Output of a DFT surrogate for known or invented materials.

Q: What does ML-r2SCAN give for monoclinic LaOP [P21/m]?
A: The imaginary part of the interband dielectric function at 2 eV is 1.82.

Task: estimate the ML-r2SCAN result for monoclinic Ag5Ca5Mg2 [C2/m].
Answer: DOS at the Fermi level 0.535 per eV per atom

Task: estimate the ML-r2SCAN result for MnFeCo2Al3 [I4mm].
Answer: N(E_F) including spin-orbit coupling 0.365 per eV per atom

Task: estimate the ML-r²SCAN+rVV10 result for orthorhombic BiGaTe3 [Ama2].
Answer: electron effective mass along [001] 0.39 mₑ

Task: estimate the ML-r2SCAN result for monoclinic MnMo2N2Ti [Pc].
Answer: absolute value of the spin polarization at E_F 0.0 %

Task: estimate the ML-r2SCAN result for trigonal B8Hg4Sc2Zr3 [P-3m1].
Answer: imaginary part of the interband dielectric function at 1 eV 31.3

Q: What does ML-r2SCAN give for tetragonal Ge4Hf2Y3 [P4/mmm]?
A: The imaginary part of the interband dielectric function at 5 eV is 10.0.

Q: What does ML-r2SCAN give for tetragonal Au3NiSi4Y2 [P-4m2]?
A: The imaginary part of the interband dielectric function at 1.25 eV is 18.6.

Q: What does ML-r2SCAN give for monoclinic Ag3Au6Ca2 [Pm]?
A: The bulk modulus (K) is 88 GPa.

Task: estimate the ML-HSE06 result for rhombohedral BiCa2Co3F12 [R3].
Answer: largest local moment 2.68 Bohr magnetons

Q: What does ML-r2SCAN give for orthorhombic Ag6CO11Pb [Fmm2]?
A: The reflectance at a wavelength of 650 nm is 28.4 %.

Q: What does ML-r²SCAN+SOC give for monoclinic Mo4O24ReSe4W7 [P21/m]?
A: The spin-splitting strength α in the conduction band is 0.0000 eV Å.